ML-r²SCAN+rVV10 with HSE06 band edges predicts that Fe(110) on a SrF2(111) (fluorite structure) substrate has a Schottky barrier to the conduction band of 3.06 eV.
ML-r²SCAN+rVV10 with HSE06 band edges predicts that CuAu(101) on Al-ended LiAlO2(101) (γ-LiAlO2 structure) has a Schottky barrier to the conduction band of 3.50 eV.